{"compound": "amorphous Si₀.₄K₀.₃₆B₀.₁₅Na₀.₀₉O₁.₂₅", "method": "ML-r²SCAN+rVV10", "remark": "a learned potential made the glass", "formation energy [eV/atom]": -2.7}
{"compound": "amorphous Zr₀.₈₆Ge₀.₁₄O₂", "method": "ML-r²SCAN+rVV10", "remark": "a learned potential made the glass", "formation energy [eV/atom]": -3.4}
{"compound": "amorphous Co43Fe43P14", "method": "ML-r2SCAN", "remark": "a learned potential made the glass", "formation energy [eV/atom]": -0.1}
{"compound": "amorphous Ni₀.₅₅La₀.₄₅", "method": "ML-r2SCAN", "remark": "a learned potential made the glass", "formation energy [eV/atom]": -0.2}
{"compound": "amorphous La₀.₆₁Hf₀.₂₂Al₀.₁₇O₁.₆₁", "method": "ML-r²SCAN+rVV10", "remark": "a learned potential made the glass", "formation energy [eV/atom]": -3.7}
{"compound": "amorphous W₀.₆₈N₀.₃₂", "method": "ML-r2SCAN", "remark": "a learned potential made the glass", "formation energy [eV/atom]": 0.1}
{"compound": "amorphous Zr₀.₄Ti₀.₂₂As₀.₃₈", "method": "ML-r²SCAN+rVV10", "remark": "a learned potential made the glass", "formation energy [eV/atom]": -0.9}
{"compound": "amorphous Ge₀.₄₅Se₀.₄₄S₀.₁₁", "method": "ML-r²SCAN+rVV10", "remark": "a learned potential made the glass", "formation energy [eV/atom]": -0.2}
{"compound": "amorphous SiTaOxNy (Si:Ta = 92:8, O:N = 49:51)", "method": "ML-r²SCAN+rVV10", "remark": "a learned potential made the glass", "formation energy [eV/atom]": -1.9}
{"compound": "amorphous Si₀.₉₈Na₀.₀₂O₁.₉₇", "method": "ML-r²SCAN+rVV10", "remark": "a learned potential made the glass", "formation energy [eV/atom]": -3.0}
{"compound": "amorphous La₀.₄₆Ti₀.₃₅Nb₀.₁₉O₁.₈₆₅", "method": "ML-r²SCAN+rVV10", "remark": "a learned potential made the glass", "formation energy [eV/atom]": -3.5}
{"compound": "amorphous In55Zn30Ag15 oxide", "method": "ML-r²SCAN+rVV10", "remark": "a learned potential made the glass", "formation energy [eV/atom]": -1.6}
{"compound": "amorphous Sn45Te30Se14Mg11 oxide", "method": "ML-r²SCAN+rVV10", "remark": "a learned potential made the glass", "formation energy [eV/atom]": -1.6}
{"compound": "amorphous Al₀.₁₇Ge₀.₄₇Sb₀.₀₈Se₀.₂₈", "method": "ML-r²SCAN+rVV10", "remark": "a learned potential made the glass", "formation energy [eV/atom]": -0.3}
{"compound": "amorphous Ge₀.₂₄Sb₀.₁₁Te₀.₆₁S₀.₀₄", "method": "ML-r²SCAN+rVV10", "remark": "a learned potential made the glass", "formation energy [eV/atom]": 0.0}
{"compound": "amorphous Hf85Cu15 oxide", "method": "ML-r²SCAN+rVV10", "remark": "a learned potential made the glass", "formation energy [eV/atom]": -3.5}
{"compound": "amorphous Sn₀.₅₁In₀.₂₇Ge₀.₂₂O₁.₈₆₅", "method": "ML-r²SCAN+rVV10", "remark": "a learned potential made the glass", "formation energy [eV/atom]": -1.7}
{"compound": "amorphous Ga₀.₄₉Si₀.₃P₀.₂₁O₁.₈₆", "method": "ML-r²SCAN+rVV10", "remark": "a learned potential made the glass", "formation energy [eV/atom]": -2.4}
{"compound": "amorphous HfZrOxNy (Hf:Zr = 72:28, O:N = 90:10)", "method": "ML-r²SCAN+rVV10", "remark": "a learned potential made the glass", "formation energy [eV/atom]": -3.5}
{"compound": "amorphous HfLuOxNy (Hf:Lu = 85:15, O:N = 53:47)", "method": "ML-r²SCAN+rVV10", "remark": "a learned potential made the glass", "formation energy [eV/atom]": -2.8}
{"compound": "amorphous SiMgOxNy (Si:Mg = 63:37, O:N = 61:39)", "method": "ML-r²SCAN+rVV10", "remark": "a learned potential made the glass", "formation energy [eV/atom]": -2.2}
{"compound": "amorphous Si11Zr6Se83", "method": "ML-r²SCAN+rVV10", "remark": "a learned potential made the glass", "formation energy [eV/atom]": -0.2}
{"compound": "amorphous Si87Cr13 oxynitride with 39% N", "method": "ML-r²SCAN+rVV10", "remark": "a learned potential made the glass", "formation energy [eV/atom]": -2.1}
{"compound": "amorphous As₀.₁₇S₀.₈₃", "method": "ML-r²SCAN+rVV10", "remark": "a learned potential made the glass", "formation energy [eV/atom]": 0.0}